Approximate values from a learned model (not first-principles results):

When a nitrogen dopant on a sulfur site (NS) in CsDyS4 (cesium dysprosium sulfide) [P4/nbm, tetragonal] is calculated with ML-r2SCAN+rVV10 with HSE06 band edges (remark: further charges may be stable; 4f levels left out), the transition level above valence band (0/-1) is 0.64 eV.
When a palladium antisite on the rubidium site (PdRb) in Rb2Pd3Se4 (rubidium palladium selenide) [Fddd, orthorhombic] is calculated with ML-HSE06 (remark: further charges may be stable), the transition level above valence band (0/-1) is 0.74 eV.
When a sulfur antisite on the aluminum site (SAl) in Al2S3 (aluminum sulfide) [R-3c, rhombohedral] is calculated with ML-DD-RSH-CAM (remark: further charges may be stable), the transition level above valence band (0/-1) is 1.81 eV.
When B on Ge's site in BaGeO3 [C2/c] is calculated with ML-HSE06 (remark: further charges may be stable), the transition level above valence band (0/-1) is 1.71 eV.
We ran ML-HSE06 on a magnesium dopant on a lithium site (MgLi) in Li2Pt(IO3)6 [P3, trigonal] (remark: further charges may be stable) and found that its transition level above valence band (0/-1) is 2.68 eV.
When Ge on S's site in GeS2 [P21/c] is calculated with ML-r2SCAN+rVV10 with HSE06 band edges (remark: further charges may be stable), the transition level above valence band (0/-1) is 2.40 eV.
We ran ML-HSE06 on a magnesium dopant on an aluminum site (MgAl) in CH10AlFN2O6P2 [Cmcm, orthorhombic] (remark: further charges may be stable) and found that its transition level above valence band (0/-1) is 0.96 eV.
We ran ML-DD-RSH-CAM on a phosphorus dopant on a nitrogen site (PN) in Ag3NSeO3 [R3c, rhombohedral] (remark: further charges may be stable) and found that its transition level above valence band (0/-1) is 2.19 eV.
When a potassium dopant on a barium site (KBa) in Ba6SrZr(BO3)6 [R-3, rhombohedral] is calculated with ML-r2SCAN with HSE06 band edges (remark: further charges may be stable), the transition level above valence band (0/-1) is 1.45 eV.
We ran ML-r2SCAN+rVV10 with HSE06 band edges on a substitutional nitrogen dopant (NP) in P [P-1, triclinic] (remark: further charges may be stable) and found that its transition level above valence band (0/-1) is 2.03 eV.
When a silicon dopant on a nitrogen site (SiN) in C8H8Cu2N8 [P21/c, monoclinic] is calculated with ML-r2SCAN+rVV10 with HSE06 band edges (remark: further charges may be stable), the transition level above valence band (0/-1) is 2.00 eV.
When a nitrogen dopant on a tellurium site (NTe) in SrInSbTe [R3m, rhombohedral] is calculated with ML-HSE06 (remark: further charges may be stable), the transition level above valence band (0/-1) is 0.02 eV.
When Nb on Hf's site in Ba3Sr3Hf2O13 [I4/mmm] is calculated with ML-DD-RSH-CAM (remark: further charges may be stable), the transition level above valence band (0/-1) is 4.84 eV.
When F on O's site in CuAlO2 [P63/mmc] is calculated with ML-r2SCAN with HSE06 band edges (remark: further charges may be stable), the transition level above valence band (0/-1) is 3.27 eV.
When Nb on Zr's site in Ba2ZrO4 [I4/mmm] is calculated with ML-HSE06 (remark: further charges may be stable), the transition level above valence band (0/-1) is 4.43 eV.
When a vanadium dopant on a germanium site in Ba2GeTe2Se2 [P21/m, monoclinic] is calculated with ML-r2SCAN+rVV10 with HSE06 band edges (remark: further charges may be stable), the transition level above valence band (0/-1) is 0.96 eV.
When a lithium dopant on a magnesium site (LiMg) in Mg3Te2Se [Cc, monoclinic] is calculated with ML-r2SCAN+rVV10 with HSE06 band edges (remark: further charges may be stable), the transition level above valence band (0/-1) is 0.87 eV.
When an aluminum dopant on a silicon site (AlSi) in SiSeS [Cmmm, orthorhombic] is calculated with ML-HSE06 (remark: further charges may be stable), the transition level above valence band (0/-1) is 0.71 eV.
We ran ML-r2SCAN with HSE06 band edges on Fe on Ca's site in BaCa2H6 [I4/mmm] (remark: further charges may be stable) and found that its transition level above valence band (0/-1) is 2.45 eV.
When a chlorine dopant on an oxygen site (ClO) in NiO2 (nickel oxide) [P-3m1, trigonal] is calculated with ML-HSE06 (remark: further charges may be stable), the transition level above valence band (0/-1) is 1.97 eV.
We ran ML-DD-RSH-CAM on a chromium dopant on a zinc site (CrZn) in ZnS (zinc sulfide) [P3m1, trigonal] (remark: further charges may be stable) and found that its transition level above valence band (0/-1) is 3.18 eV.
When a carbon dopant on an arsenic site (CAs) in ZnIn4As4S [R3m, rhombohedral] is calculated with ML-HSE06 (remark: further charges may be stable), the transition level above valence band (0/-1) is 0.03 eV.
We ran ML-r2SCAN with HSE06 band edges on a nitrogen dopant on an oxygen site (NO) in perovskite YScO3 (remark: further charges may be stable) and found that its transition level above valence band (0/-1) is 2.11 eV.
We ran ML-HSE06 on a germanium dopant on an arsenic site (GeAs) in K3AlAs2 (potassium aluminum arsenide) [P-1, triclinic] (remark: further charges may be stable) and found that its transition level above valence band (0/-1) is 0.71 eV.